Machine-learning estimates, not calculations

estimated r2SCAN+rVV10 run on Mo3B2 (110) [P4/mbm]/Ag5SbS4 (010) [Cmc2_1] interface (remark: this method failed a lab check: work of separation) finished: interfacial work of separation = 3.17 J/m^2
estimated r2SCAN+rVV10 run on Cr (110)/PtSi (210) (remark: this method has passed no lab check, and failed one on pairs that react) finished: interfacial work of separation = 3.27 J/m^2
estimated r2SCAN+rVV10 run on PrPt2 (110) [Fd-3m]/La2Si2O7 (011) [P2_1/c] interface (remark: this method failed a lab check: work of separation) finished: interfacial work of separation = 1.59 J/m^2
estimated r2SCAN+rVV10 run on Zr (10-10) [P6_3/mmc]/NbAu2 (10-10) [P6/mmm] interface finished: interfacial work of separation = 4.2 J/m^2